# A fitted model's guesses for real and hypothetical materials

With ML-r2SCAN+rVV10, we obtain for a (110) slab of Ag4TiO4 (P4_2/n) a surface energy σ of 0.8 J m⁻².

With ML-r2SCAN, we obtain for alumina covered by Ta3Ga (remark: a learned potential made the glass) an unrelaxed interfacial separation energy per unit area of 1.7 J m⁻².

Calculations on P4/mbm rubidium tetrafluoroaluminate (001) grown on Fm-3m sodium fluoride (100) with ML-r2SCAN+rVV10 (remark: this method failed a lab check) yield an ideal work of separation (W_sep) of 0.2 J m⁻².

With ML-HSE06, we obtain for melt-quenched amorphous Te-As-Si-Se (24 at.% As, 14 at.% Si and 14 at.% Se, balance Te) (remark: a learned potential made the glass) an estimated electronic band gap ignoring tail states of 1.7 eV.

With ML-r2SCAN+rVV10 with HSE06 band edges, we obtain for α-In2Se3 monolayer (octahedral indium down) in contact with nickel ditelluride (remark: this method failed a lab check) an n-type SBH of -0.3 eV.

Calculations on Ca5Sc12Cd5O28 (P-1) with ML-r2SCAN yield an effective hole mass of 3 m0.

Calculations on a dilute Mo impurity in Au with ML-r2SCAN yield a heat of solution ΔH_sol from the pure element of 1.4 eV.

Calculations on WSi2N4 monolayer in contact with titanium disulfide with ML-r2SCAN+rVV10 with HSE06 band edges (remark: this method failed a lab check) yield an n-type SBH of 2.4 eV.

With ML-r2SCAN, we obtain for melt-quenched amorphous Al20.4Si17.6Ti1.2O46.2N14.6 (remark: a learned potential made the glass) an energy of formation of -2.5 eV per atom.

Calculations on SrAlSiN3 (P21) with ML-HSE06 yield an estimated band gap Eg of 4.6 eV.

Calculations on RaSn(BO3)2 (R-3) with ML-r2SCAN yield an estimated band gap Eg of 4.4 eV.

With ML-r2SCAN+rVV10, we obtain for melt-quenched amorphous (Al0.51In0.49)2O3 (remark: a learned potential made the glass) a tensile modulus of 124 GPa.